Estimates, from a fitted model

# ML-estimated thermal conductivity [W/(m K)]; ML-estimated bulk modulus [GPa]; ML-estimated enthalpy of formation from the elements [eV/atom]
TlCoBiO₃ = 1.41, 46.9, -1.09
LiY0.3Lu0.7F4 = 3.88, 85, -4.03
Mg₀.₄₈Zn₀.₅₂Se = 4.90, 57, -1.17
RbNaSe = 1.27, 21.5, -1.29
Ru₀.₂₄Rh₀.₇₆S₂ = 6.4, 141, -0.55
YSbSe = 10.3, 73, -1.52
HfCoAs = 6.3, 176, -0.85
Cu2SnO3 (Cc) = 3.34, 95, -1.12
MnGaLiSe₂S₂ = 2.30, 34.2, -0.90
AgSe = 2.35, 40.8, -0.10
Hg₀.₅₄Cd₀.₄₆Te = 1.16, 39.7, -0.32
Pt₀.₀₈Cu₀.₉₂O = 4.55, 130, -0.75
VAuSe₂ = 1.42, 73, -0.54
Tb₂Be₂TeSeS₃ = 1.58, 64, -1.63
TiIn₃Fe₂ = 6.9, 102, -0.13